monolayer PdS2 on MoSi2(110) / ML-r2SCAN+rVV10 / ideal work of separation (unrelaxed) 1.56 J/m²
ZrNCl monolayer in contact with ZrSiSe / ML-r2SCAN+rVV10 / ideal work of separation (unrelaxed) 0.23 J/m²